Machine-learning estimates, not calculations

CuGaO2(11-20) [R-3m] with an Ag(111) [Fm-3m] overlayer
functional: estimated r2SCAN+rVV10
remark: this method failed a lab check: work of separation
work of separation: 1.24 J/m²